Predictions of a model fitted to DFT:

With ML-r²SCAN+rVV10, we obtain for Ba8Mn8O21 (Pm) a largest local spin moment inside an integration sphere of 3.17 Bohr magnetons.
Calculations on Ti3CrSi2 (Cmmm, No. 65) with ML-r2SCAN yield a C13 of 108 GPa.
With ML-r2SCAN, we obtain for Sr2Rh2Sn (Immm) a minimum plasma frequency of 2.57 eV.
Calculations on N2SeS2 (C2/m, No. 12) with ML-r²SCAN+rVV10 shifted to the HSE06 gap yield a 589 nm absorption coefficient due to k-conserving transitions of 6.4 per μm.
Calculations on U2Ta3AlRePt2 (P4/nmm, No. 129) with ML-r2SCAN yield a saturation magnetisation μ_0M_s of 0.020 T.
Calculations on Sr2AcPAt2H2 (R3m, No. 160) with ML-r2SCAN yield a highest piezoelectric harvester figure of merit of 0.31 GPa.
Calculations on RuAsP (Pmn21, No. 31) (absolute temperature 300 K) with ML-r2SCAN yield a lattice contribution to the thermal conductivity of 32.1 W/(m·K).
Calculations on La4Ag3Al2 (P-3m1, No. 164) with ML-r2SCAN yield a VLT (10 nm film) of 24.1 %.
Calculations on C26H42Br4N4O (P1, No. 1) with ML-r²SCAN+rVV10 shifted to the HSE06 gap yield an E_onset (direct absorption, α = 1/μm) of 3.95 eV.
With ML-r2SCAN, we obtain for Sn2YAu2 (Immm, No. 71) a dip reflectivity R_dip of 58.8 %.
Calculations on the Cu_i defect in Cu3AsSe4 (Pmn21, No. 31) (in the growth limit that most favours this defect) with ML-r²SCAN with HSE06 band edges (remark: further charges may be stable) yield a ΔEf(q = -1) with the Fermi energy at the VBM of 2.05 eV.
Calculations on Al5Zn2P5S2 (P21, No. 4) with ML-r2SCAN yield a maximum polar LO phonon wavenumber of 516 cm-1.
With ML-r²SCAN+rVV10 shifted to the HSE06 gap, we obtain for Cs2CeCl8 (C2/m, No. 12) a η_max of an ideal 0.5 μm thick solar cell (direct transitions only) of 3.2 %.
Calculations on SrAg2P4 (P31m) (at 300 K) with ML-r2SCAN yield a median mean free path of heat-carrying phonons of 17.2 nm.
With ML-r2SCAN, we obtain for Fe3Co3Te12O22 (P-3m1, No. 164) a C13 of 31 GPa.
With ML-r2SCAN, we obtain for Rh12CuAu3 (P4/mmm, No. 123) a maximum plasma frequency of 5.88 eV.
With ML-r²SCAN+rVV10, we obtain for MgAs2Au2S2 (P63mc, No. 186) an electron effective mass along [001] of 0.48 m0.
With ML-r2SCAN, we obtain for CaBiO2F (P21/m, No. 11) a predicted band gap volume deformation potential of 2.63 eV.
With ML-r2SCAN, we obtain for Y4MgNiSb3 (Pnma, No. 62) a bulk/shear modulus ratio of 1.69.
Calculations on cubic PbTiO3 (100) covered by L21 Co2FeAl (100) with ML-r²SCAN+rVV10 yield a shortest nearest-neighbour distance across the interface of 1.89 Å.
Calculations on BaHfPd6 (P4/mmm) with ML-r2SCAN yield an unscreened Drude plasma frequency ħω_p of 3.55 eV.
With ML-r²SCAN+rVV10, we obtain for Hf2MnAgSn6Au (P4/mmm, No. 123) an imaginary part of the interband dielectric function at 0.5 eV of 85.
With ML-r²SCAN+rVV10, we obtain for AlTe2AuSe4 (P21/c, No. 14) (absolute temperature 300 K) an anharmonic phonon linewidth as a percentage of phonon frequency (weighted by heat capacity) of 2.72.
Calculations on Fr2Cs2TiCoHgS6 (R3m) with ML-HSE06 yield a predicted smallest direct band-gap energy Eg,dir of 2.85 eV.